Predictions of a model fitted to DFT for possibly hypothetical materials (not calculations)

1. Sr2Pd3Ge2 in C2/m: ML-DFT-r2SCAN resistivity times mean free path 27.4 ×10⁻¹⁶ Ω m²